{"compound": "Sr3Cu2SbAu3O12", "space_group": "P-1, triclinic", "method": "ML-r²SCAN", "bulk modulus [GPa]": 91}